Learned estimates of DFT results for possibly hypothetical materials:

[ML-r2SCAN+U and HSE06] CoBi2Te2P4O16 (C2): static εr = 13.7
[ML-r2SCAN and r2SCAN+rVV10] Ca2Si2BiSbO (C2, no. 5): static εr = 18.9
[ML-r²SCAN] SrNbV3Hg3O12 (P-1, no. 2): static εr = 19.4
[ML-r2SCAN and r2SCAN+rVV10] Rb2Sn5SbP4 (P-1): static εr = 12.7